At the ML-r²SCAN level, a neutral Ti vacancy in Zr4TiN4 (space group I4/m) (Ti-rich) shows a formation enthalpy of 2.55 eV.
According to ML-r²SCAN, a neutral O vacancy in Gd2W3O12 (space group Pbcn) (O-rich) has a formation enthalpy of 5.54 eV.
According to ML-r²SCAN, a neutral Pd vacancy in TaPd3 (space group Pm-3m) (Pd-rich) has a formation enthalpy of 1.35 eV.
At the ML-r²SCAN level, a neutral O vacancy (V_{O}) in AsSbO5 (space group No. 15) (O-rich) shows a formation enthalpy of 2.27 eV.
At the ML-r²SCAN level, a neutral Ni vacancy (V_{Ni}) in Zr3Ta2Mn2NbNi4 (space group No. 121) (Ni-rich) shows a formation enthalpy of 2.08 eV.
According to ML-r²SCAN, a neutral O vacancy in NiLa3O6 (space group R-3) (O-rich) has a formation enthalpy of 2.36 eV.
At the ML-r²SCAN+rVV10 level, a neutral Po vacancy (V_{Po}) in Sr3Ca4Cd4Sb4Po5 (space group No. 166) (Po-rich) shows a formation enthalpy of 3.84 eV.
At the ML-r²SCAN level, a neutral O vacancy in SrZrO3 (space group Pm-3m) (O-rich) shows a formation enthalpy of 6.72 eV.